Calculated results with some random noise added

- 4H-SiC, single C atom replacing Si with a single F atom replacing C as its nearest neighbour: approximate HSE06 ε(+2/+1) referenced to the valence band edge 1.6 eV